Estimated by a model fitted to DFT

formula & symmetry & case & functional & remark & result \\
\hline
HfSiO4 & I41/amd & Ag on Hf's site next to N on O's site & estimated HSE06 & - & binding energy of the complex (Ag_{Hf}⁰ + N_{O}²⁺ → (Ag_{Hf}-N_{O})²⁺, positive means attraction) 4.22 eV \\
Ge-I & - & P_{Ge}–Ag_{Ge} & ML-HSE06 & shallow levels aren't counted & ε(0/-) − Ev 0.34 eV \\
molybdenite (MoS2) & P6_3/mmc, no. 194 & Ti_{Mo}–Sr_{Mo} & surrogate HSE06 & shallow levels aren't counted & Ec − ε(0/-) 1.23 eV \\
bixbyite Y2O3 & Ia-3, no. 206 & migration of the Se interstitial, charge state 0 & ML-estimated r2SCAN & - & migration barrier 1.25 eV \\